Estimates, from a fitted model

For each compound: ML-estimated Debye temperature θ_D [kelvin]; ML-estimated bulk modulus [GPa]; ML-estimated thermal conductivity [W/(m K)]
cubic CeMgCo4 [No. 216] = 282 120 14
Nb2Cr3.16Ge0.84 = 473 197 9
W5Si2Ho = 374 242 14
CeIr0.4Co0.6Bi2 = 179 78 2.7
Nb0.71Mo0.29 = 319 197 63
PrMn0.4Mg0.6O3 = 487 154 3.1
skutterudite-type NiSb3 = 241 87 20
Sr2CuTe0.24W0.76O6 = 372 136 2.3
CaCo2O9 = 316 31.3 3.5
NbGePt2 = 171 206 6.9
B66Pr = 1186 203 62
cubic CaOs4Si12 [No. 204] = 491 185 7.7
LuNi0.68Si3.11Ge0.02 = 471 118 23
TbCeRh = 147 61 2.8
ScSrGe2 = 313 61 13
LuPd2Ga = 220 124 22
YRu2 = 263 174 14
SrCo2Sb2 = 222 53 11
Ni3.25Pt1.75Ge3 = 294 178 12
CsBiS2O9 = 230 23.0 1.7
SrAg2SnS4 = 196 40.4 0.63
orthorhombic SnBW [No. 63] = 365 185 22
Mg3La2Si3O12 = 554 119 3.0
CaFeH4NF6 = 397 45.7 1.5
TbRhGe3 = 291 105 16
CuCrTe2 = 173 52 1.4
FeHf2S4 = 287 84 1.9
GeCo3N = 365 196 8
GdIn2 = 202 60 13
Ca4CrRe5O18 = 387 108 2.6
Mn3Ge2Te6 = 156 28.3 1.6
YNi2Te2C = 245 68 5.1